Surrogate-model predictions

Calculations on the complex formed by a substitutional Sb impurity at the Si site and Li at an interstitial site in 4H-SiC with surrogate HSE (remark: shallow levels aren't counted) yield a transition level above valence band (+2/0) of 2.42 eV.